The following values are all machine-learning estimates of the named functional's results, rather than calculations or measurements. Some random noise has been added.

Note on the In (101)-on-B-terminated CuAl2-type Mo₂B (001) interface carrying a sheet density of 1.2e15 C atoms per cm² (remark: this method has passed no lab check, and failed one on pairs that react): work of adhesion (energy per area to part the interface into relaxed surfaces, leaving the impurity where the energy is lower) with ML-estimated r2SCAN+rVV10 is 1.1 J m-2.
The value we adopt for the ML-estimated DFT (r2SCAN) relaxed work of separation of CrB-type TaB (111) covered first with 1.2e15 atoms/cm² of C and then with Cu (001) (remark: not checked against measurements) is about 1.9 J m-2.
The ML-estimated r2SCAN+rVV10 functional places the relaxed separation energy per unit area for ZrO₂ (001) (baddeleyite type) covered first with 2.8 atoms of F per square nanometre and then with Pt (111) (remark: this method failed a lab check: a work of adhesion's change between two substrates) at 1.83 J m-2.
If you need the energy of segregation (dopant at the optimal interface site minus dopant in the semiconductor) for interstitial Pt in the interfacial region of NiP₃/Si (110) (remark: an idealized interface), ML-estimated DFT (r2SCAN) gives -1.6 eV.
This section concerns an interstitial Li atom sitting between the Ir (fcc) film and the Si (111) surface (remark: an idealized interface), whose best-site segregation energy (interface minus semiconductor interior) in ML-estimated DFT (r2SCAN) is -1.33 eV.
Our ML-estimated hybrid DFT (HSE06) estimate of the complex binding energy for neutral defects (> 0 is attractive) for a complex of a P-on-O substitution and a P-on-Zn substitution in wurtzite ZnO is 2.7 eV.
Applied to a Hf–Pd defect pair (Hf_i–Pd_Al) in alpha-alumina, ML-estimated hybrid DFT (HSE06) gives the association energy (neutral defects, isolated defects minus complex) as about 6.58 eV.
Going by ML-estimated DFT (r2SCAN), the dopant segregation energy for ZrCu₅ (relaxed from COD 1524372) on Si (111) with substitutional S at the interface (remark: an idealized interface) should be -2.1 eV.
Method: ML-estimated DFT (r2SCAN); property: relaxed separation work; structure: Co (0001)/ZrO₂ (101) (tetragonal zirconia type) with 1.1e15 atoms/cm² of H between film and substrate (remark: not checked against measurements); value: 0.37 J m-2.
The relaxed film-substrate work of separation obtained with ML-estimated DFT (r2SCAN) for Pd (001) on HfO₂ (111) (baddeleyite type) with F at a dose of 5.1e14 cm^-2 trapped beneath the film (remark: not checked against measurements) is 1.3 J m-2.
In the ML-estimated hybrid DFT (HSE06) description of a Ba atom occupying a Zn lattice site adjacent to a Zn vacancy in zinc blende ZnS (F-43m), the binding energy Eb (neutral pair from neutral constituents, > 0 is attractive) is 1.5 eV.
The ML-estimated DFT (r2SCAN) number for the interface segregation energy (referenced to the dopant inside the semiconductor, negative if the best interface site attracts it) of the Ni interstitial at the interface of HfN on Si (111) (remark: an idealized interface) is about -1.1 eV.
For the complex formed by a bromine substitutional on arsenic and a silicon substitutional on gallium in zinc-blende GaAs, the ML-estimated hybrid DFT (HSE06) Eb (neutral pair from neutral constituents, > 0 is attractive) is 0.2 eV.
Our ML-estimated hybrid DFT (HSE06) estimate of the E_bind (neutral pair from neutral constituents, isolated defects minus complex) for As on Ge's site next to Ca on Si's site in zinc-blende SiGe (F-43m, an ordered alloy) is 1.80 eV.
